Estimates, from a fitted model

# ML-estimated band gap E_g [eV]; ML-estimated volume per atom [Å³ per atom]; ML-estimated Debye θ [kelvin]; ML-estimated formation enthalpy [eV/atom]; ML-estimated shear modulus [GPa]
InAg1.35Li0.4Bi5.75Se11: 0.67 27.3 160 -0.37 16.4
CsSn0.4Ge0.6Br3: 2.1 37.0 140 -1.31 8.0
BaTiN2: 1.6 16.19 380 -1.48 49.1
Ge2O0.02S0.98Se: 1.4 21.8 230 -0.32 20.2
K2Hg3Si2S8: 2.9 25.1 180 -0.79 13.2
Cs3Sb1.9Bi0.1Cl9: 2.9 33.2 150 -1.59 7.4
La2.1Nd0.9NbO7: 3.8 14.64 410 -3.59 65
K2BaSiS4: 4.2 27.1 230 -1.66 13.3
CuSbPtO3: 1.3 13.84 250 -0.92 29.7
Si4Os: 0.58 14.64 500 -0.27 102
NiCuH4: 2.1 6.77 470 0.06 39.9
EuMgZrS4: 1.8 23.0 290 -1.98 29.7
K3V2AsSe11: 1.3 27.4 170 -0.71 8.9
monoclinic KHSe [P21/m, monoclinic]: 3.8 25.5 170 -0.82 6.7
RbY0.4Ho0.6ZnSe3: 2.4 28.2 200 -1.60 17.8
CuGa0.56Cr0.44O2: 2.9 11.09 460 -1.66 62